Compound & Space group & Method & Shear modulus [GPa] \\
\hline
NbAl2Re4Ir6Rh & P3m1 & ML-r²SCAN & 157 \\
Ta2FeCoO8 & Cmmm & ML-r2SCAN+U & 105 \\